Crystal  Space group  Method  Remark  Result
Au12HfO20  No. 197  ML-DFT-r2SCAN  -  bulk modulus 98 GPa
monolayer ZrSe3 on Ag(110)  -  ML-r²SCAN+rVV10  -  unrelaxed work of separation 1.18 J/m²
Sr2Be2ErSn3O8  No. 123  ML-DFT-r2SCAN  -  energy of formation -2.47 eV per atom
non-crystalline Si0.93Al0.07O1.287N0.452  -  ML-DFT-r2SCAN  a learned potential made the glass  predicted gap with tail states 3.94 eV